Estimated by a model fitted to DFT

Within surrogate HSE06, Mo on Hf's site next to Sc on Hf's site in monoclinic HfO2 (P21/c) is found to have a binding energy (positive if they attract) (Fermi level at the host's own trapped hole's level) of -0.03 eV.
Within ML-predicted HSE06, the (F$_{Si}$–Sc$_{Si}$) defect complex in 4H-silicon carbide is found to have a binding energy (positive if they attract) (between neutral defects) of 2.86 eV.
The (As$_{Si}$–Cu$_{i}$) defect complex in silicon (Si) was studied in estimated HSE06, where its binding energy (positive if they attract) (between neutral defects) equals 0.43 eV.
Within estimated HSE06, the (Ga$_{i}$–H$_{i}$) defect complex in gallium nitride (GaN) is found to have a binding energy (positive if they attract) (Ga_i(+1) + H_i(+1) → Ga_i–H_i(+2)) of 1.2 eV.
Within surrogate HSE06, the (Be$_{Al}$–La$_{Al}$) defect complex in aluminum nitride (AlN) is found to have a binding energy (positive if they attract) (Be_Al(-1) + La_Al(0) → Be_Al–La_Al(-1)) of 0.33 eV.
Within ML-predicted HSE06, interstitial F next to interstitial Fe in θ-Al2O3 (C2/m) is found to have a binding energy (positive if they attract) (between neutral defects) of 3.83 eV.